None of the values below was calculated or measured; each is a machine-learned estimate of what the named method would yield. Some random noise has been added.

Evaluating the neutral complex binding energy for C substituting for Ti adjacent to Ru occupying one Sr site in SrTiO3 with surrogate HSE06 gives 1.40 eV.
The surrogate HSE06 prediction for the defect-pair binding energy of the nearest-neighbour pair of a single Li atom replacing Ge and a single Cr atom replacing Si in SiGe, ordered as zinc blende (the real alloy is random) (remark: all defects neutral) is about 2.39 eV.
The surrogate HSE06 result for the pairing energy (isolated neutral defects minus neutral pair, positive if bound) of Sc occupying one Si site with B occupying one Si site as its nearest neighbour in silicon is 0.9 eV.
Note that the surrogate r2SCAN interface segregation energy for an interface between NiSi2 (fluorite type) and Ge(111) containing a substitutional In atom (remark: an idealized interface) is -0.67 eV.
For the pair binding energy for monolayer WSe2 with the H-on-Se substitution sitting right next to the Mo-on-W substitution (remark: all defects neutral), the surrogate HSE06 value is about 0.90 eV.
Note that the surrogate HSE06 neutral complex binding energy for S at an interstitial site and the Zr_Ge substitutional defect in adjacent positions in the germanium lattice is 1.66 eV.
In the case of SiGe, ordered as zinc blende (the real alloy is random) containing O at a site normally held by Si and Au substituting for Si as nearest neighbours, the binding energy (drop in energy from two distant neutral defects to one neutral pair) from surrogate HSE06 is about 1.1 eV.
Property: binding energy (cost of moving the two defects far apart, all species neutral); system: a single Mn interstitial directly beside W at a site normally held by Al in rhombohedral LaAlO3; surrogate HSE06 value: 1.86 eV.
Entry for a film of W(110) on Hf-ended HfB2(0001) (aluminium diboride structure) with a sheet density of 1.3e15 H atoms per cm² at the interface (remark: not checked against measurements): surrogate r2SCAN relaxed work of separation (impurity left on the energetically preferred surface) = about 2.8 J/m².
With the surrogate r2SCAN functional, the interfacial segregation energy for Bi on the Si sublattice in the interfacial region of Y3Ge5 (AlB2 type with ordered vacancies)/Si(111) (remark: an idealized interface) works out to -1.0 eV.
